Estimates only: a machine-learned model predicted what each named method would give, and no value below is a calculation or measurement. Some random noise has been added.

Next is Co at the Ge position complexed with Cu at the Si position in zinc-blende Si<sub>0.5</sub>Ge<sub>0.5</sub> (an ordered alloy), where ML-predicted HSE06 puts the E<sub>b</sub> (neutral defects, positive = bound) at about 0.4 eV.
Note on a complex of an interstitial lithium atom and an interstitial iron atom (Li_i–Fe_i) in α-Ge: binding energy (positive if they attract) (between neutral defects) with ML-predicted HSE06 is about 1.0 eV.
For the platinum-germanium pair (Pt_Si–Ge_Si) in diamond cubic elemental silicon (Fd-3m), the binding energy (positive if they attract) (between neutral defects) expected from ML-predicted HSE06 is about 0.0 eV.
With the ML-predicted HSE06 functional, the binding energy of the complex (neutral pair from neutral constituents, energy released on pairing) for a Sn-for-Ge substitution complexed with a Co interstitial defect (Sn_Ge–Co_i) in zinc-blende Si0.5Ge0.5 (an ordered alloy) works out to about 0.1 eV.
The predicted binding energy for neutral defects (energy released on pairing) for the V_Si-W_Si complex in zinc-blende SiGe (F-43m, an ordered alloy), using ML-predicted HSE06, is 2.26 eV.
Within ML-predicted HSE06, the Eb for neutral pair from neutral constituents (> 0 is attractive) for Sn on Ge's site next to interstitial Mn in diamond-cubic Ge (Fd-3m) comes to about 0.3 eV.
ML-predicted HSE06 | a vacancy whose nearest neighbours include two Sb and one C in elemental silicon-I (remark: all defects neutral) | total vacancy-dopant binding energy | 3.85 eV
With exchange and correlation described by ML-predicted HSE06, the incremental binding energy (separate cluster and interstitial minus the combined complex, all neutral) for a cluster of four In substituted next to a vacancy in diamond-cubic Ge (Fd-3m) after capturing an extra Cu atom between lattice sites is 1.3 eV.
With the ML-predicted HSE06 functional, the pair binding energy (> 0 is attractive) for neutral pair from neutral constituents for the Ga<sub>Ge</sub>-Ag<sub>i</sub> complex in zinc-blende Si<sub>0.5</sub>Ge<sub>0.5</sub> (alloy in an ordered configuration) works out to 1.05 eV.
The interstitial trapping energy (energy before capture minus energy after, neutral charge states throughout) that ML-predicted HSE06 assigns to Sc at an interstitial site held at the Mg2V complex in silicon (Si) is 2.4 eV.
The complex binding energy for neutral defects (positive = bound) for H at an interstitial site complexed with a substitutional Se impurity (H_i–Se_Ge) in α-Ge, according to ML-predicted HSE06, is 1.51 eV.
Note that the ML-predicted HSE06 total neutral-cluster binding energy for the PAs3V cluster in diamond-cubic Ge (Fd-3m) is about 6.4 eV.
We report the ML-predicted HSE06 binding energy of the complex for neutral defects (positive means attraction) for Mo on Si's site next to Se on Si's site in diamond cubic Si (Fd-3m) as 1.89 eV.
In the ML-predicted HSE06 description of the (Li$_{\mathrm{Ge}}$ + Nb$_{\mathrm{Si}}$) complex in zinc blende Si$_{0.5}$Ge$_{0.5}$ (F$\bar{4}$3m, cubic, ordered alloy phase), the complex binding energy (energy cost of separating the pair) for neutral defects is 3.40 eV.
